Predictions of a model fitted to DFT for known or invented materials (not simulated directly):

[ML-r2SCAN on a learned potential's paths] tetragonal KCoN (space group P4/mmm, No. 123), N vacancy hopping, path: the easiest: diffusion barrier = 1.7 eV